# Learned estimates of DFT results for possibly hypothetical materials (not first-principles results)

| formula | theory | remark | n-type Schottky barrier [eV] |
|---|---|---|---|
| LiF(100) covered by Ti8C5(0001) | ML-r2SCAN+rVV10 with HSE06 band edges | this method failed a lab check | 4.15 |
| Pm-3m ScRh3(111) on P3121 AlPO4(0001) | ML-r2SCAN+rVV10 with HSE06 band edges | this method failed a lab check | 2.94 |
| SrS(100) covered by ScS(100), lattice match 2 | ML-r2SCAN+rVV10 with HSE06 band edges | this method failed a lab check | 0.39 |
| As2S3(010) covered by V(111) | ML-r2SCAN+rVV10 with HSE06 band edges | this method failed a lab check | 1.48 |
| BaSb2O6(11-20) covered by Ag(100) | ML-r2SCAN+rVV10 with HSE06 band edges | this method failed a lab check | 1.63 |
| Li2Te(111) covered by Co2AlSi2(11-20) | ML-r2SCAN+rVV10 with HSE06 band edges | this method failed a lab check | 1.74 |
| RbTbSe2(11-20) covered by hexagonal La(0001), lattice match 2 | ML-r2SCAN+rVV10 with HSE06 band edges | this method failed a lab check; 4f levels left out | 0.22 |
| MnTe(10-12) covered by IrO2(100) | ML-r2SCAN+rVV10 with HSE06 band edges | this method failed a lab check | 0.95 |
| Cu2WS4(001) covered by Ta(100) | ML-r2SCAN+rVV10 with HSE06 band edges | this method failed a lab check | 0.82 |
| AlN(11-20) covered by Ti2C(100) | ML-r2SCAN+rVV10 with HSE06 band edges | this method failed a lab check | 2.50 |
| NaAlF4(010) covered by CoSi2(110) | ML-r2SCAN+rVV10 with HSE06 band edges | this method failed a lab check | 4.24 |
| InF3(0001) covered by NbP(001) | ML-r2SCAN+rVV10 with HSE06 band edges | this method failed a lab check | 0.28 |
| Ca2NI(10-14) (R-3m) covered by Ta(110) | ML-r2SCAN+rVV10 with HSE06 band edges | this method failed a lab check | 0.67 |
| Gd2O3(110) covered by Ti2AlN(0001) | ML-r2SCAN+rVV10 with HSE06 band edges | this method failed a lab check; 4f levels left out | 1.01 |
| K2UO4(001) covered by ZrTe(10-11) | ML-r2SCAN+rVV10 with HSE06 band edges | this method failed a lab check | 0.55 |
| P63/mmc Zr(0001) on Fm-3m BaS(100) | ML-r2SCAN+rVV10 with HSE06 band edges | this method failed a lab check | 0.09 |